Throughout this document, values are a machine-learned model's estimates of what the named functional would produce, not calculations or measurements. Some random noise has been added.

For the C-on-O substitution paired with a single H interstitial at nearest-neighbour distance in orthorhombic Si2N2O (remark: all defects neutral), ML-predicted HSE06 gives the binding energy as about 5.0 eV.
Entry for a single Sb atom replacing Se and an empty W lattice site side by side in bulk 2H-WSe2: ML-predicted HSE06 binding energy (separated minus paired, all defects neutral) = about 0.6 eV.
The binding energy (cost of moving the two defects far apart, all species neutral) that ML-predicted HSE06 assigns to the Ta interstitial paired with a single Mg atom replacing B at nearest-neighbour distance in bulk hexagonal BN is 5.4 eV.
Applied to a pair of adjacent defects in crystalline InGaZnO4, with Ga and Zn ordered in rows comprising P at a site normally held by Ga and Sr at a site normally held by Ga (remark: all defects neutral), ML-predicted HSE06 gives the defect-pair binding energy as 3.8 eV.
This section concerns a pair of adjacent defects in Sc2O3 (Ia-3) comprising Mn occupying one Sc site and the Ta interstitial (remark: all defects neutral), whose defect-pair binding energy in ML-predicted HSE06 is about 3.7 eV.
The ML-predicted HSE06 prediction for the pair binding strength (energy by which the neutral pair lies below its separate neutral constituents) of Bi at a site normally held by In immediately neighbouring Zr on the In sublattice in In0.5Ga0.5As, with In and Ga in alternate (001) planes (the real alloy is mostly random) is about 0.57 eV.
Evaluating the binding energy (energy released when two neutral defects form a neutral pair) for the first-neighbour pair formed by an extra O atom between lattice sites and an interstitial Cu atom in 4H-SiC with ML-predicted HSE06 gives 1.80 eV.
Question: For Na substituting for Ti and substitutional Bi on the O site in adjacent positions in the rutile TiO2 lattice, what is the binding energy (cost of moving the two defects far apart, all species neutral) in ML-predicted HSE06? Answer: about 5.94 eV.
